At the ML-DFT (r2SCAN) level, NpNiZn2 in Cmcm shows a volume-normalized absorption cross section of a small nanosphere in water (400–700 nm) of 14.5 μm²/μm³.
According to ML-DFT (r2SCAN), BiMn4P2 in Immm has a volume-normalized absorption cross section of a small nanosphere in water (400–700 nm) of 14.5 μm²/μm³.
At the ML-DFT (r2SCAN) level, La4Ni3Co in P-1 shows a volume-normalized absorption cross section of a small nanosphere in water (400–700 nm) of 14.3 μm²/μm³.
According to ML-DFT (r2SCAN), Co4AuCu5 in P4/mmm has a volume-normalized absorption cross section of a small nanosphere in water (400–700 nm) of 18.2 μm²/μm³.
At the ML-DFT (r2SCAN) level, Nb4CoGe in P4/mcc shows a volume-normalized absorption cross section of a small nanosphere in water (400–700 nm) of 10.0 μm²/μm³.
According to ML-r2SCAN+rVV10, Sr2La12MgTe15 in I4/mmm has a volume-normalized absorption cross section of a small nanosphere in water (400–700 nm) of 12.5 μm²/μm³.
According to ML-DFT (r2SCAN), HfPaZnCu2 in Cmcm has a volume-normalized absorption cross section of a small nanosphere in water (400–700 nm) of 16.7 μm²/μm³.
According to ML-DFT (r2SCAN), Zr5VNi4MoRu5 in C2/m has a volume-normalized absorption cross section of a small nanosphere in water (400–700 nm) of 9.4 μm²/μm³.
At the ML-DFT (r2SCAN) level, Sn5Nb5Ga2 in C2/m shows a volume-normalized absorption cross section of a small nanosphere in water (400–700 nm) of 10.5 μm²/μm³.
According to ML-DFT (r2SCAN), ScMg2Ni3 in P4/mmm has a volume-normalized absorption cross section of a small nanosphere in water (400–700 nm) of 23.0 μm²/μm³.
According to ML-r2SCAN+rVV10, La3SbP2 in I4/mmm has a volume-normalized absorption cross section of a small nanosphere in water (400–700 nm) of 10.9 μm²/μm³.
At the ML-DFT (r2SCAN) level, Si2Ni16Po3Sb6 in P63/mmc shows a volume-normalized absorption cross section of a small nanosphere in water (400–700 nm) of 18.1 μm²/μm³.
According to ML-DFT (r2SCAN), CaZnGa2Al in I-4m2 has a volume-normalized absorption cross section of a small nanosphere in water (400–700 nm) of 10.1 μm²/μm³.
According to ML-DFT (r2SCAN), AlNiFe2B in P4/mmm has a volume-normalized absorption cross section of a small nanosphere in water (400–700 nm) of 16.0 μm²/μm³.
According to ML-DFT (r2SCAN), Au2TiAl in P63/mmc has a volume-normalized absorption cross section of a small nanosphere in water (400–700 nm) of 12.5 μm²/μm³.
According to ML-DFT (r2SCAN), ScPt4Zn3 in I4/mmm has a volume-normalized absorption cross section of a small nanosphere in water (400–700 nm) of 14.0 μm²/μm³.
According to ML-DFT (r2SCAN), Ti2Ni12P7 in P-6 has a volume-normalized absorption cross section of a small nanosphere in water (400–700 nm) of 15.6 μm²/μm³.
According to ML-DFT (r2SCAN), Sr2Pd6CAs in R-3m has a volume-normalized absorption cross section of a small nanosphere in water (400–700 nm) of 20.9 μm²/μm³.
At the ML-DFT (r2SCAN) level, ScRhInSe4 in P4/mmm shows a volume-normalized absorption cross section of a small nanosphere in water (400–700 nm) of 11.7 μm²/μm³.
According to ML-DFT (r2SCAN), SrAuZn in P-62m has a volume-normalized absorption cross section of a small nanosphere in water (400–700 nm) of 27.3 μm²/μm³.
At the ML-DFT (r2SCAN) level, Ni8InGe2 in C2/m shows a volume-normalized absorption cross section of a small nanosphere in water (400–700 nm) of 22.2 μm²/μm³.
According to ML-DFT (r2SCAN), Pd2Ni in P-62m has a volume-normalized absorption cross section of a small nanosphere in water (400–700 nm) of 16.0 μm²/μm³.
According to ML-DFT (r2SCAN), Sr3In4 in R-3 has a volume-normalized absorption cross section of a small nanosphere in water (400–700 nm) of 21.8 μm²/μm³.
At the ML-DFT (r2SCAN) level, SrSc2Cu9 in R-3m shows a volume-normalized absorption cross section of a small nanosphere in water (400–700 nm) of 24.6 μm²/μm³.
According to ML-DFT (r2SCAN), ScPd3Au4 in Immm has a volume-normalized absorption cross section of a small nanosphere in water (400–700 nm) of 14.2 μm²/μm³.
According to ML-r2SCAN+rVV10, CuAuSe2 in P-4m2 has a volume-normalized absorption cross section of a small nanosphere in water (400–700 nm) of 36.5 μm²/μm³.
At the ML-DFT (r2SCAN) level, Al2Nb11 in P-42m shows a volume-normalized absorption cross section of a small nanosphere in water (400–700 nm) of 12.0 μm²/μm³.
According to ML-DFT (r2SCAN), Y3CoSn3TePd5 in P-62m has a volume-normalized absorption cross section of a small nanosphere in water (400–700 nm) of 16.8 μm²/μm³.
According to ML-r2SCAN+rVV10, Zr3Sb13P2Ru9 in Fm-3m has a volume-normalized absorption cross section of a small nanosphere in water (400–700 nm) of 8.58 μm²/μm³.
According to ML-DFT (r2SCAN), Sr2LiGe3 in Pmm2 has a volume-normalized absorption cross section of a small nanosphere in water (400–700 nm) of 10.9 μm²/μm³.
At the ML-DFT (r2SCAN) level, HfCs4S in Imma shows a volume-normalized absorption cross section of a small nanosphere in water (400–700 nm) of 20.7 μm²/μm³.
According to ML-DFT (r2SCAN), La2NiAu3 in Pmm2 has a volume-normalized absorption cross section of a small nanosphere in water (400–700 nm) of 22.0 μm²/μm³.